# Neural-network predictions for known or invented materials (not first-principles results)

When the cubic CoSi₂ (111)/grossite CaAl₄O₇ (100) interface is calculated with ML-r2SCAN+rVV10 with HSE06 band edges (remark: this method failed a lab check), the electron barrier is 2.20 eV.

When the tetragonal MoO₂ (001)/cubic C (100) interface, fit 3 is calculated with ML-r2SCAN+rVV10 with HSE06 band edges (remark: this method failed a lab check), the electron barrier is 4.49 eV.

When Pnma Co2Si(001) on Fm-3m K2Te(110), fit 3 is calculated with ML-r2SCAN+rVV10 with HSE06 band edges (remark: this method failed a lab check), the electron barrier is 0.64 eV.

When the tetragonal NbPd₃ (112)/tetragonal BaSrTi₂O₆ (110) [perovskite (100)] interface is calculated with ML-r2SCAN+rVV10 with HSE06 band edges (remark: this method failed a lab check), the electron barrier is 0.24 eV.